Within ML-r2SCAN with HSE06 band edges, Cu on Li's site in Rb2Na3Li7Al4H24 in Cc (remark: further charges may be stable) is found to have an ε(0/+) − E$_v$ of 1.67 eV.

Vanadium on the Pd site in magnesium palladium oxide (Mg$_2$PdO$_4$) in No. 11 was studied in ML-HSE06 (remark: further charges may be stable), where its ε(0/+) − E$_v$ equals 1.36 eV.

U vacancy in Na3YU2Se6 in P21212 was studied in ML-HSE06 (remark: further charges may be stable), where its ε(0/+) − E$_v$ equals 0.21 eV.

Within ML-r2SCAN with HSE06 band edges, a Ba self-interstitial in barium calcium oxide (BaCa$_2$O$_3$) in No. 164 (remark: further charges may be stable) is found to have an ε(0/+) − E$_v$ of 4.04 eV.

Within ML-HSE06, a Se vacancy in Sc$_2$GeSe$_4$ in No. 12 (remark: further charges may be stable) is found to have an ε(0/+) − E$_v$ of 1.03 eV.

Within ML-r2SCAN+rVV10 with HSE06 band edges, O on H's site in C6H7BrO4 in P-1 (remark: further charges may be stable) is found to have an ε(0/+) − E$_v$ of 1.59 eV.

Within ML-DD-RSH-CAM, an O self-interstitial in tin gallium oxide (SnGa$_4$O$_7$) in No. 31 (remark: further charges may be stable) is found to have an ε(0/+) − E$_v$ of 1.86 eV.

Mg on the Al site in Ca$_3$Al$_2$Si$_3$O$_{12}$ in No. 230 was studied in ML-HSE06 (remark: further charges may be stable), where its ε(0/+) − E$_v$ equals 0.37 eV.

Ba on the K site in potassium rubidium beryllium oxide (K$_2$Rb$_4$Be$_2$O$_5$) in No. 136 was studied in ML-r2SCAN with HSE06 band edges (remark: further charges may be stable), where its ε(0/+) − E$_v$ equals 3.48 eV.

F on O's site in Ca2WTeO8 in P2/c was studied in ML-r2SCAN with HSE06 band edges (remark: further charges may be stable), where its ε(0/+) − E$_v$ equals 3.28 eV.

Within ML-HSE06, an O vacancy in iridium technetium oxide (IrTc$_2$O$_6$) in No. 15 (remark: further charges may be stable) is found to have an ε(0/+) − E$_v$ of 0.61 eV.

Within ML-DD-RSH-CAM, S vacancy in Sn3GeSe3S5 in P4/mmm (remark: further charges may be stable) is found to have an ε(0/+) − E$_v$ of 1.09 eV.